Crystal  Symmetry  System  Theory  Surface energy σ [J/m^2]
Ta2IrAl3  P63/mmc  (20-21) surface  ML-r2SCAN meta-GGA  2.27
Ca2 P7 Pd12  P3̄, #147  (0001) surface plane  ML-r2SCAN meta-GGA  1.01